Neither calculated nor measured, every value below is a machine-learned model's estimate of what the named method would find. Some random noise has been added.

If ML-predicted r2SCAN+rVV10 is used for the Nb (110)/β-YF3-type YF$_3$ (010) boundary decorated with 13.3 atoms of S per square nanometre (remark: this method failed a lab check: a work of adhesion's change between two substrates), the resulting relaxed work of separation (impurity left on the energetically preferred surface) is 0.4 J/m^2.
Turning to Mn on Mo's site next to Pd on Mo's site in 2H-MoS2 (P63/mmc), the ML-predicted HSE06 complex binding energy (neutral defects, positive if bound) amounts to 0.7 eV.
Q: What is the ML-predicted HSE06 complex binding energy for neutral pair from neutral constituents (isolated defects minus complex) for Bi on O's site next to interstitial O in HfSiO4 (I41/amd)? A: about 3.3 eV.
Note on an interface between TaNi$_2$ and SiGe (001) containing the Nb interstitial (remark: an idealized interface): dopant segregation energy (positive if the dopant prefers the semiconductor interior to every interface site) with ML-predicted r2SCAN is -2.4 eV.
The ML-predicted r2SCAN number for the segregation energy (minimum dopant energy over interface sites minus its energy within the semiconductor) of the BaGe/Si (111) heterointerface hosting B occupying one Si site (remark: an idealized interface) is -0.9 eV.
What does ML-predicted r2SCAN give for the segregation energy per dopant atom of interstitial Ag sitting between the Pt film and the Si (110) surface (remark: an idealized interface)? -2.3 eV.
For a vacancy of Cu next to F on O's site in Cu2O (Pn-3m), the association energy for neutral defects (> 0 is attractive) at the ML-predicted HSE06 level of theory is 2.1 eV.
Density functional theory with ML-predicted r2SCAN+rVV10 puts the work of adhesion (energy per area to part the interface into relaxed surfaces, leaving the impurity where the energy is lower) for La (111)/anti-rutile-type Ti$_2$N (101) with Cl at 1.67 monolayer coverage between film and substrate (remark: this method has passed no lab check, and failed one on pairs that react) at 1.16 J/m^2.
Note on a single Cu adatom in the first coordination shell of the Li adatom in 1L-MoS$_2$: binding energy (separated minus paired, all defects neutral) with ML-predicted HSE06 is about 1.0 eV.
The trapping energy (energy released when the neutral cluster binds one more neutral interstitial) obtained with ML-predicted HSE06 for one Cr atom in an interstitial position held at a vacancy whose nearest neighbours include four Be in diamond-cubic Ge (Fd-3m) is 1.3 eV.
Applied to Ir (111) in contact with Si$_3$N$_4$ (0001) (α-silicon nitride type) across an interface containing 0.44 ML of H (remark: this method failed its lab check), ML-predicted r2SCAN+rVV10 gives the work of separation (relaxed, with the impurity staying on whichever surface gives the lower energy) as about 0.9 J/m^2.
When Sb on O's site next to interstitial Fe in α-Al2O3 (R-3c) is treated with ML-predicted HSE06, the pair binding energy for neutral defects (positive means attraction) is 4.03 eV.
Property: relaxed separation work (lower of the values for leaving the impurity on the film or on the substrate); system: the Pb (001)/TaN (110) (rock salt type) stack with 1 ML of H between the layers (remark: not checked against measurements); ML-predicted r2SCAN value: 0.1 J/m^2.
ML-predicted HSE06 | the complex formed by indium on the lanthanum site and a vacant aluminum site in rhombohedral AlLaO3 | association energy for neutral defects (> 0 is attractive) | -0.02 eV
The ML-predicted r2SCAN result for the work of separation after relaxation of Nb (110)/CuAl2-type Ta$_2$B (101) with F at a dose of 4.6e14 cm^-2 between film and substrate (remark: not checked against measurements) is about 2.06 J/m^2.
[ML-predicted HSE06] The E_bind (positive if bound) for neutral defects for V_Ge-Cu_Si in zinc blende Si0.5Ge0.5 (an ordered alloy) is about 1.23 eV.
Modelling Co (0001) in contact with pseudobrookite-type Ta$_3$N$_5$ (011) across an interface containing 1.2e15 B atoms per square centimetre (remark: not checked against measurements) with ML-predicted r2SCAN, one finds that the relaxed separation work is 2.7 J/m^2.
